Surrogate-model predictions

{"formula": "zinc-blende GaAs", "sg": "F-43m", "case": "interstitial lithium complexed with a germanium dopant on a gallium site (Li_i–Ge_Ga)", "xc": "ML-estimated HSE06", "remark": "shallow levels aren't counted", "(+2/0) thermodynamic transition level above the valence band edge [eV]": 1.21}
{"formula": "ceria (CeO2)", "sg": "Fm-3m", "case": "In on Ce's site next to interstitial N", "xc": "surrogate HSE06", "remark": "shallow levels aren't counted", "(0/−1) thermodynamic transition level above the valence band edge [eV]": 2.39}
{"formula": "BN", "sg": "F-43m", "case": "interstitial sodium complexed with a sulfur dopant on a nitrogen site (Na_i–S_N)", "xc": "surrogate HSE06", "remark": "shallow levels aren't counted", "(+2/+1) thermodynamic transition level above the valence band edge [eV]": 4.47}
{"formula": "monoclinic ZrO2", "sg": "P21/c", "case": "B on Zr's site next to interstitial O", "xc": "ML-HSE06", "remark": "shallow levels aren't counted", "(−1/−3) thermodynamic transition level above the valence band edge [eV]": 2.62}
{"formula": "bixbyite In2O3", "case": "migration of the Ni_In–V_In pair, q=-2", "xc": "ML-estimated r2SCAN", "migration barrier [eV]": 2.23}
{"formula": "C", "sg": "Fd-3m", "case": "Ge on C's site next to interstitial Cr", "xc": "ML-predicted HSE06", "binding energy of the complex (Fermi energy at the conduction band edge, energy cost of separating the pair) [eV]": 1}
{"formula": "zinc-blende GaSb", "case": "Br_i diffusion, q=-1", "xc": "estimated r2SCAN", "migration barrier [eV]": 0.97}
{"formula": "β-Ga2O3", "case": "migration of the Br_O–V_O pair, q=+3", "xc": "ML-estimated HSE06", "migration barrier [eV]": 2.12}
{"formula": "InGaZnO4", "sg": "P2/m", "case": "B on Ga's site next to a vacancy of In, an ordered alloy", "xc": "ML-HSE06", "remark": "shallow levels aren't counted", "(0/−2) thermodynamic transition level above the valence band edge [eV]": 1.36}
{"formula": "wurtzite AlN", "sg": "P63mc", "case": "B on Al's site next to P on N's site", "xc": "ML-HSE06", "binding energy of the complex (neutral defects, energy cost of separating the pair) [eV]": 1.08}
{"formula": "zinc-blende Si0.5Ge0.5", "case": "interstitial lithium complexed with a sulfur dopant on a silicon site (Li_i–S_Si), alloy in an ordered configuration", "xc": "estimated HSE06", "remark": "shallow levels aren't counted", "(+2/+1) thermodynamic transition level above the valence band edge [eV]": 0.12}
{"formula": "zinc-blende CdTe", "case": "Zr_i diffusion, q=+4", "xc": "ML-predicted HSE06", "migration barrier [eV]": 1.46}